According to ML-HSE06, the Mg_Sc defect in BiScTe₃ (R3m) (remark: further charges may be stable) has a (0/−) acceptor level above the valence band of 0.01 eV.